These calculated values have been blurred a little, so none is exact

formula, space group, case, functional, remark, result
wurtzite GaN, P63mc, Ca on Ga's site next to Sc on Ga's site, approximate HSE06 hybrid DFT, -, binding energy (positive if they attract) (Ca_Ga(-1) + Sc_Ga(0) → Ca_Ga–Sc_Ga(-1)) 0.13 eV
HfO2, Pca21, "P migration by the interstitial mechanism, polar orthorhombic, charge -1", approximate r2SCAN meta-GGA, -, migration barrier (along [1 0 0]) 0.52 eV
hexagonal GeO2, -, silicon–yttrium complex (Si_Ge–Y_Ge), approximate HSE06 hybrid DFT, Si_Ge–Y_Ge can rearrange into a lower defect, transition level above valence band (0/-1) 1.83 eV
θ-Al2O3, -, fluorine–vacancy complex (F_O–V_O), approximate HSE06 hybrid DFT, -, transition level above valence band (+3/+1) 2.66 eV
alpha-quartz SiO2, P3221, nitrogen–zirconium complex (N_O–Zr_Si), approximate HSE06 hybrid DFT, -, binding energy (positive if they attract) (Fermi level at the valence band's top) 1.49 eV
m-ZrO2, -, oxygen divacancy (V_O–V_O), approximate HSE06 hybrid DFT, -, transition level above valence band (-1/-2) 5.86 eV
Si, -, boron-vacancy complex (B_Si–V_Si), approximate HSE06 hybrid DFT, -, binding energy (positive if they attract) (B_Si(-1) + v_Si(0) → B_Si–v_Si(-1)) -0.28 eV
ZrHfO4, Pc, "fluorine–yttrium complex (F_O–Y_Hf), ordered arrangement of the alloy atoms", approximate HSE06 hybrid DFT, -, binding energy (positive if they attract) (F_O(+1) + Y_Hf(-1) → F_O–Y_Hf(0)) 0.28 eV
rutile SnO2, P42/mnm, vacancy of Sn next to interstitial H, approximate HSE06 hybrid DFT, v_Sn–H_i(+1) can rearrange into a lower defect; the host may rearrange around v_Sn–H_i(+1); the host may rearrange around v_Sn–H_i(0); v_Sn–H_i can rearrange into a lower defect, transition level above valence band (+1/0) 1.18 eV
wurtzite AlN, P63mc, B on Al's site next to O on N's site, approximate HSE06 hybrid DFT, -, binding energy (positive if they attract) (between neutral defects) 1.8 eV
BN, P63/mmc, "Sn migration by the interstitial mechanism, hexagonal, charge 0, unpaired electrons: 2", approximate HSE06 hybrid DFT, -, migration barrier (within the (0 0 1) plane) 0.28 eV
4H-SiC, -, gallium–vacancy complex (Ga_Si–V_Si), approximate HSE06 hybrid DFT, Ga_Si–v_Si can rearrange into a lower defect; v_Si can rearrange into a lower defect, binding energy (positive if they attract) (Ga_Si(-1) + v_Si(-1) → Ga_Si–v_Si(-2)) -0.85 eV